Ba₅Mg₂Sb₅H (space group P2₁/c) was studied in ML-r2SCAN+rVV10, where its formation energy per atom equals -1.1 eV/atom.
Within ML-r2SCAN+rVV10, the (10-1) surface of Cu7O3 (space group P2/m) is found to have a γ_surf of 0.9 J m-2.